Neither calculated nor measured, every value below is a machine-learned model's estimate of what the named method would find. Some random noise has been added.

For a system consisting of a layer of Ca(111) on a substrate of Al-ended Ti₂AlC(0001) with 2.1 C atoms per square nanometre sandwiched between them (remark: not checked against measurements), the ML-predicted DFT-r2SCAN film-substrate work of separation (including relaxation, with the impurity remaining on the surface where it is more stable) is about 1.8 J m-2.
The relaxed work of separation (impurity left on the energetically preferred surface) for Sn(100) bonded to Hf-ended SrHfO₃(101) with B at a dose of 1.4e15 cm^-2 in between (remark: this method failed a lab check: a work of adhesion's change between two substrates), according to ML-predicted r2SCAN+rVV10, is about 1.1 J m-2.
For the work of separation of Pb(111) on Ti-ended Ti₂AlC(0001) with an amount of S equivalent to 0.43 ML between them (remark: this method has passed no lab check, and failed one on pairs that react), ML-predicted r2SCAN+rVV10 yields 1.08 J m-2.
The value we adopt for the ML-predicted r2SCAN+rVV10 work of separation after relaxation of a layer of Sc(0001) on a substrate of TaN-ended ε-TaN-structured TaN(0001) with 4.3e14 F atoms per square centimetre sandwiched between them (remark: this method has passed no lab check, and failed one on pairs that react) is 4.27 J m-2.
Next is the RuAl(110)/MoB(112) boundary decorated with a sheet density of 7.8e14 C atoms per cm² (remark: this method has passed no lab check, and failed one on pairs that react), where ML-predicted r2SCAN+rVV10 puts the relaxed separation work at 4.4 J m-2.
ML-predicted DFT-r2SCAN puts the interfacial work of separation (both surfaces relaxed, impurity retained by the one that binds it more strongly) for the interface between Ir(111) and GaN(10-10) containing 12.2 atoms of Cl per square nanometre (remark: not checked against measurements) at about 0.8 J m-2.
Property: impurity-modified work of separation; system: a film of TiN(001) on OsO₂(110) with 7.5 atoms/nm² of Cl at the interface (remark: this method has passed no lab check, and failed one on pairs that react); ML-predicted r2SCAN+rVV10 value: 1.4 J m-2.
With the ML-predicted DFT-r2SCAN functional, the relaxed film-substrate work of separation for α-cristobalite-structured SiO₂(111) coated with Sn(100), with F at 12.4 atoms per nm² at the boundary (remark: not checked against measurements) works out to about 0.2 J m-2.
